Estimates for ideal, clean interfaces

At the ML-r2SCAN+rVV10 level, Fm-3m Rh(111) on Fm-3m Rh2P(111) shows a work of separation (WoS) of 3.4 J m⁻².

According to ML-r2SCAN+rVV10, orthorhombic YFeO₃(110) deposited on tetragonal MgF₂(101) has a work of separation (WoS) of 1.5 J m⁻².

At the ML-r2SCAN+rVV10 level, Au(001) on VN(001) (rock salt structure) (remark: this method has passed no lab check, and failed one on pairs that react) shows an interfacial cleavage energy of 1.6 J m⁻².

At the ML-r2SCAN+rVV10 level, cubic Cu(111) deposited on tetragonal NbRu(101) shows a work of separation (WoS) of 3.83 J m⁻².

At the ML-r2SCAN+rVV10 level, hexagonal Ni₃N(112̄1) deposited on orthorhombic Ni₂Ge(100) shows a work of separation (WoS) of 3.2 J m⁻².

At the ML-r2SCAN+rVV10 level, rhombohedral B₆O(011̄2) deposited on cubic LaN(100) shows a work of separation (WoS) of 2.42 J m⁻².

At the ML-r2SCAN+rVV10 level, K(110) on a MoO₂(1̄01) substrate (remark: this method has passed no lab check, and failed one on pairs that react) shows an interfacial cleavage energy of 1.36 J m⁻².

At the ML-r2SCAN+rVV10 level, orthorhombic Pb₂OClF(010) deposited on tetragonal Pb₂ZrTiO₆(110) [perovskite (100)] shows a work of separation (WoS) of 0.61 J m⁻².